Estimates, from a fitted model

Worth remembering: C2Mo3 has an ML-estimated nanoindentation hardness of 31.7 GPa.